{"formula": "AuNbS2", "sg": "P3m1", "xc": "ML-r2SCAN", "ρλ product along the best axis [×10⁻¹⁶ Ω m²]": 182}
{"formula": "Li2Ni2(SO4)3", "sg": "Cc", "xc": "ML-r2SCAN+U shifted to the HSE06 gap", "estimated excess of the optical onset over the energy gap [eV]": 0.102}
{"formula": "Al2CaS2Te2", "sg": "Cccm", "case": "300 K", "xc": "ML-r2SCAN", "ρc_v [MJ/(m³ K)]": 1.38}
{"formula": "radium fluoride (RaF2)", "sg": "Pnma", "xc": "ML-r2SCAN+rVV10 shifted to the HSE06 gap", "α_direct at λ = 589 nm [per μm]": 0.0}